Calculated results with some random noise added

zinc blende AsGa, silicon-for-gallium substitution complexed with a tellurium-for-arsenic substitution by approximate HSE06 -> trap level E$_t$ − E$_v$ (+2/0) 1.39 eV
periclase (MgO), aluminum-for-magnesium substitution complexed with a boron-for-magnesium substitution by approximate HSE06 (remark: Al_Mg–B_Mg can rearrange into a lower defect) -> trap level E$_t$ − E$_v$ (+2/+1) 5.8 eV
indium gallium zinc oxide InGaZnO$_4$ [P2/m], magnesium-for-zinc substitution complexed with a nitrogen-for-oxygen substitution, chemically ordered alloy by approximate HSE06 (remark: Mg_Zn–N_O(+4) has rearranged away from the named sites; Mg_Zn–N_O(+4) may not be converged) -> trap depth E$_c$ − E$_t$ (+4/0) 2.14 eV
diamond cubic Si [Fd$\bar{3}$m], selenium substitutional complexed with a tin substitutional by approximate HSE06 -> association energy (Se$_{\mathrm{Si}}^{0}$ + Sn$_{\mathrm{Si}}^{0}$ -> (Se$_{\mathrm{Si}}$-Sn$_{\mathrm{Si}}$)$^{0}$, positive if bound) 0.28 eV
α-quartz O$_2$Si [P3$_2$21], magnesium-for-silicon substitution complexed with a nitrogen-for-oxygen substitution by approximate HSE06 (remark: Mg_Si–N_O can rearrange into a lower defect; the host may rearrange around Mg_Si(0)) -> association energy (neutral defects, positive if bound) 3.45 eV
tetragonal O$_3$SrTi, magnesium-for-titanium substitution complexed with a scandium-for-titanium substitution by approximate HSE06 (remark: sensitive to the host's soft mode; the perfect host can distort, which the reference lacks) -> association energy (Mg$_{\mathrm{Ti}}^{-2}$ + Sc$_{\mathrm{Ti}}^{-1}$ -> (Mg$_{\mathrm{Ti}}$-Sc$_{\mathrm{Ti}}$)$^{-3}$, positive if bound) -0.37 eV
4H-SiC [P63mc], Ge on Si's site next to Ge on Si's site by approximate HSE06 -> association energy (neutral defects, positive if bound) 0.17 eV
rutile O$_2$Sn [P4$_2$/mnm], interstitial nitrogen (N$_{\mathrm{i}}$) diffusion, q=+3 by approximate r2SCAN -> migration energy along [0 0 1] 0.66 eV